Output of a DFT surrogate for known or invented materials (not first-principles results).

BaSr5AsI3N2 in Pmc21; ML-r2SCAN+rVV10; hole mass 5 m_e
RbGaH3 in P21/c; ML-r2SCAN; hole mass 2.9 m_e
K$_2$HgSnS$_4$ in I$\bar{4}$2m; ML-r2SCAN+rVV10; hole mass 1.4 m_e
C$_{26}$H$_{30}$N$_4$S$_4$ in P$\bar{1}$; ML-r2SCAN; hole mass 7 m_e